Nb$_{10}$BaSiO$_{19}$ (P6$_{3}$) by ML-DFT-r2SCAN -> hole density of states mass 10.8 m_e
Sc$_{2}$H$_{2}$BrCl$_{3}$ (P3m1) by ML-r2SCAN+rVV10 -> hole density of states mass 2.92 m_e
PdGdAsO$_{6}$ (P312) by ML-DFT-r2SCAN -> hole density of states mass 7.6 m_e
ThZnSbN (P4/nmm) by ML-DFT-r2SCAN -> hole density of states mass 1.09 m_e
Mg$_{8}$B$_{5}$N$_{10}$Cl (Imma) by ML-DFT-r2SCAN -> hole density of states mass 6.1 m_e
Sn$_{2}$Y$_{4}$O$_{7}$S$_{3}$ (I$\bar{4}$m2) by ML-DFT-r2SCAN -> hole density of states mass 3.06 m_e
Zn$_{3}$MgBa$_{3}$O$_{7}$ (R$\bar{3}$m) by ML-r2SCAN+rVV10 -> hole density of states mass 5.0 m_e
SnAgNb (F$\bar{4}$3m) by ML-DFT-r2SCAN -> hole density of states mass 4.3 m_e
C$_{10}$H$_{14}$Cl$_{4}$MgAs$_{4}$ (C2/c) by ML-r2SCAN+rVV10 -> hole density of states mass 7.1 m_e
P$_{12}$H$_{6}$N$_{4}$O$_{2}$Se$_{2}$ (P2$_{1}$/c) by ML-r2SCAN+rVV10 -> hole density of states mass 4.1 m_e
GaNaP$_{4}$O$_{12}$ (C2/m) by ML-DFT-r2SCAN -> hole density of states mass 7.9 m_e
Rb4KNp3O12 (P-1) by ML-DFT-r2SCAN -> hole density of states mass 25.4 m_e
NbSr$_{3}$NaO$_{6}$ (R$\bar{3}$c) by ML-DFT-r2SCAN -> hole density of states mass 10.3 m_e
C$_{8}$H$_{6}$N$_{2}$O$_{4}$ (C222$_{1}$) by ML-r2SCAN+rVV10 -> hole density of states mass 7.4 m_e
Rb2Ba7Ta6Nb2O27 (P21/c) by ML-DFT-r2SCAN -> hole density of states mass 4.0 m_e
Ru$_{11}$WBa$_{20}$O$_{48}$ (Pm) by ML-DFT-r2SCAN -> hole density of states mass 8.1 m_e